Estimated by a model fitted to DFT

{"compound": "Al2O3", "space_group": "R-3c", "system": "Ba migration by the interstitial mechanism, corundum, charge +2", "method": "estimated r2SCAN", "migration energy [eV]": 3.37}
{"compound": "Ga2O3", "space_group": "C2/m", "system": "zinc migration by the interstitial mechanism, β-phase, charge 0", "method": "surrogate r2SCAN", "long-range migration barrier [eV]": 0.41}